Estimates for ideal, clean interfaces

| compound | functional | remark | work of separation [J/m²] |
|---|---|---|---|
| Ag(110) [Fm-3m] grown on RbSmS<sub>2</sub>(10-14) [R-3m] | ML-predicted r2SCAN+rVV10 | this method failed a lab check: work of separation | 1 |
| Zn(0001)/tetragonal zirconia-structured ZrO<sub>2</sub>(101) interface | ML-predicted r2SCAN+rVV10 | this method failed a lab check: a work of adhesion's change between two substrates | 0.5 |
| BeTe(110) [F-43m] grown on YSF(10-10) [P6<sub>3</sub>/mmc] | ML-predicted r2SCAN+rVV10 | - | 0.7 |
| YbSi<sub>2</sub>(11-20) [P6/mmm] grown on Pd<sub>7</sub>Se<sub>4</sub>(010) [P2<sub>1</sub>2<sub>1</sub>2] | ML-predicted r2SCAN+rVV10 | - | 2.7 |
| VRh<sub>3</sub>(110) [Pm-3m] grown on Ir<sub>3</sub>Si(101) [I4/mcm] | ML-predicted r2SCAN+rVV10 | - | 5 |
| CaCrO<sub>4</sub>(100) [I4<sub>1</sub>/amd] grown on LiI(111) [Fm-3m] | ML-predicted r2SCAN+rVV10 | - | 0.4 |
| BaZrN<sub>2</sub>(001) [P4/nmm] grown on PbS(110) [Fm-3m] | ML-predicted r2SCAN+rVV10 | - | 0.7 |
| NaScO<sub>2</sub>(0001) [R-3m] grown on GaP(100) [F-43m] | ML-predicted r2SCAN+rVV10 | - | 0.7 |